{"compound": "monoclinic Dy2PdGeO6(10-1) surface", "space_group": "No. 14", "system": "from the bulk band edges", "method": "ML-r²SCAN", "remark": "4f levels left out", "electron affinity [eV]": 3.81}
{"compound": "monoclinic NpI4(001) surface", "space_group": "No. 12", "system": "from the bulk band edges", "method": "ML-HSE", "electron affinity [eV]": 5.30}
{"compound": "tetragonal Ag2MgSnSe4(110) surface", "space_group": "No. 82", "system": "from the bulk band edges", "method": "ML-HSE", "electron affinity [eV]": 5.02}
{"compound": "orthorhombic ordered Ga0.25In0.75N(110) surface", "space_group": "No. 31", "system": "from the bulk band edges", "method": "ML-HSE", "electron affinity [eV]": 4.51}
{"compound": "Ga4SnAs2Se", "space_group": "I-42m", "system": "(101) surface, from the bulk band edges", "method": "ML-r2SCAN+rVV10", "electron affinity [eV]": 4.28}
{"compound": "Sr2MnBi2", "space_group": "Cmc21", "system": "(010) surface, from the bulk band edges", "method": "ML-HSE", "electron affinity [eV]": 2.29}
{"compound": "orthorhombic La3PaO7(101) surface", "space_group": "No. 63", "system": "from the bulk band edges", "method": "ML-r²SCAN", "electron affinity [eV]": 2.18}
{"compound": "Al3GaN4", "space_group": "Fm-3m", "system": "(100) surface, from the bulk band edges", "method": "ML-HSE", "electron affinity [eV]": 0.83}
{"compound": "hexagonal MoSeS(0001) surface", "space_group": "No. 187", "system": "from the bulk band edges", "method": "ML-HSE", "electron affinity [eV]": 4.53}
{"compound": "K5LaV4O14", "space_group": "P-1", "system": "(010) surface, from the bulk band edges", "method": "ML-HSE", "electron affinity [eV]": 1.65}
{"compound": "tetragonal ordered Ga0.5Al0.5As(101) surface", "space_group": "No. 122", "system": "from the bulk band edges", "method": "ML-HSE", "electron affinity [eV]": 3.23}
{"compound": "orthorhombic ordered Hg0.5Zn0.5S(100) surface", "space_group": "No. 26", "system": "from the bulk band edges", "method": "ML-r²SCAN", "electron affinity [eV]": 4.93}
{"compound": "LaMg2PN4", "space_group": "I-42m", "system": "(101) surface, from the bulk band edges", "method": "ML-r²SCAN", "electron affinity [eV]": -0.03}
{"compound": "SrTb2Fe2O7", "space_group": "P42/mnm", "system": "(001) surface, from the bulk band edges", "method": "ML-r2SCAN+U", "remark": "4f levels left out", "electron affinity [eV]": 1.79}
{"compound": "PbCo(VO3)2", "space_group": "Pmc21", "system": "(110) surface, from the bulk band edges", "method": "ML-r2SCAN+U", "electron affinity [eV]": 4.02}
{"compound": "triclinic CoC8O4F4·4H2O(001) surface", "space_group": "No. 2", "system": "from the bulk band edges", "method": "ML-r2SCAN+rVV10", "electron affinity [eV]": 3.28}
{"compound": "orthorhombic ordered Ba1.5Ca1.5MoN4(102) surface", "space_group": "No. 52", "system": "from the bulk band edges", "method": "ML-r²SCAN", "electron affinity [eV]": 0.23}
{"compound": "monoclinic ordered AgAlTe0.5S1.5(021) surface", "space_group": "No. 5", "system": "from the bulk band edges", "method": "ML-r2SCAN+rVV10", "electron affinity [eV]": 4.01}
{"compound": "FrCsCdCl4", "space_group": "C2/m", "system": "(001) surface, from the bulk band edges", "method": "ML-r2SCAN+U+rVV10", "electron affinity [eV]": 2.06}
{"compound": "triclinic Ag2H10C17N10(010) surface", "space_group": "No. 1", "system": "from the bulk band edges", "method": "ML-HSE", "electron affinity [eV]": 2.70}
{"compound": "orthorhombic Ca7GeN6(112) surface", "space_group": "No. 60", "system": "from the bulk band edges", "method": "ML-r²SCAN", "electron affinity [eV]": 0.58}
{"compound": "rhombohedral Sb3FeO6(01-12) surface", "space_group": "No. 148", "system": "from the bulk band edges", "method": "ML-HSE", "electron affinity [eV]": 3.27}
{"compound": "orthorhombic LuSc2V3O12(021) surface", "space_group": "No. 53", "system": "from the bulk band edges", "method": "ML-r2SCAN+U", "electron affinity [eV]": 4.82}
{"compound": "monoclinic AgCo2Mo2O10H3(110) surface", "space_group": "No. 12", "system": "from the bulk band edges", "method": "ML-r2SCAN+U", "electron affinity [eV]": 3.90}
{"compound": "monoclinic K2CrH2F8(001) surface", "space_group": "No. 14", "system": "from the bulk band edges", "method": "ML-HSE", "electron affinity [eV]": 5.92}
{"compound": "triclinic KPtF6(01-1) surface", "space_group": "No. 2", "system": "from the bulk band edges", "method": "ML-HSE", "electron affinity [eV]": 7.52}
{"compound": "BiTeAsO6", "space_group": "C2/c", "system": "(110) surface, from the bulk band edges", "method": "ML-r2SCAN+U", "electron affinity [eV]": 3.52}
{"compound": "rhombohedral AlMoF6(0001) surface", "space_group": "No. 148", "system": "from the bulk band edges", "method": "ML-HSE", "electron affinity [eV]": 3.27}
{"compound": "monoclinic RbLaMnWO6(101) surface", "space_group": "No. 4", "system": "from the bulk band edges", "method": "ML-HSE", "electron affinity [eV]": 1.38}
{"compound": "orthorhombic CuAs2O6(001) surface", "space_group": "No. 53", "system": "from the bulk band edges", "method": "ML-HSE", "electron affinity [eV]": 6.14}
{"compound": "orthorhombic CuBSeS(012) surface", "space_group": "No. 24", "system": "from the bulk band edges", "method": "ML-r²SCAN", "electron affinity [eV]": 3.55}
{"compound": "LaCuMgS3", "space_group": "P21/m", "system": "(001) surface, from the bulk band edges", "method": "ML-r²SCAN", "electron affinity [eV]": 4.04}